Estimates from a network trained on simulations

With ML-r2SCAN+rVV10 with HSE06 band edges, we obtain for Au(001) on LiGaO2(010) (β-NaFeO2 structure) an n-type Schottky barrier of 2.2 eV. Calculations on the Cu (111)–LaPO4 (010) interface with ML-r2SCAN+rVV10 with HSE06 band edges yield an n-type Schottky barrier of 3.6 eV.